Crystal; Method; Remark; n at 633 nm
amorphous Hf81La13Sc6 oxide; ML-r2SCAN with HSE06's shift; "a learned potential made the glass; this method failed a lab check"; 2.080